Estimates for ideal, clean interfaces

surrogate r2SCAN+rVV10 run on Ir3Ge7 (100)/Al (100) interface finished: ideal work of separation = 2.3 J/m2
surrogate r2SCAN+rVV10 run on Au (111) on a Si-terminated V3Si (111) (A15 type) substrate (remark: this method has passed no lab check, and failed one on pairs that react) finished: ideal work of separation = 2.89 J/m2
surrogate r2SCAN+rVV10 run on HfRu (110)/Mo3Ge (110) interface finished: ideal work of separation = 4.43 J/m2
surrogate r2SCAN+rVV10 run on Cu3Sn (100)/Co2FeAl (110) interface finished: ideal work of separation = 3.31 J/m2
surrogate r2SCAN+rVV10 run on ScPt3 (100)/SrF2 (110) interface (remark: this method failed a lab check: work of separation) finished: ideal work of separation = 1.13 J/m2
surrogate r2SCAN+rVV10 run on La3TaO7 (100)/Cu3TaS4 (100) interface finished: ideal work of separation = 1.26 J/m2
surrogate r2SCAN+rVV10 run on Mg3Sb2 (10-11)/TlSbTe2 (01-12) interface finished: ideal work of separation = 0.54 J/m2
surrogate r2SCAN+rVV10 run on Be (0001) on a CoSi2 (111) (fluorite type) substrate (remark: this method has passed no lab check, and failed one on pairs that react) finished: ideal work of separation = 2.55 J/m2
surrogate r2SCAN+rVV10 run on Cu (111) on a VSi-terminated V3Si (001) (A15 type) substrate (remark: this method has passed no lab check, and failed one on pairs that react) finished: ideal work of separation = 3.62 J/m2
surrogate r2SCAN+rVV10 run on Pm-3m VRh3(100) on R-3m BaTiF6(10-10) (remark: this method failed a lab check: work of separation) finished: ideal work of separation = 0.64 J/m2
surrogate r2SCAN+rVV10 run on Pbcn W2C(101) on P63/mmc Pt2Si3(0001) finished: ideal work of separation = 3.94 J/m2
surrogate r2SCAN+rVV10 run on LaSe (100)/SrGa4 (112) interface finished: ideal work of separation = 1.3 J/m2